cubic AgTe2 (#205), silver vacancy hopping, path: the easiest / ML-r²SCAN on a learned potential's paths / E_mig 0.67 eV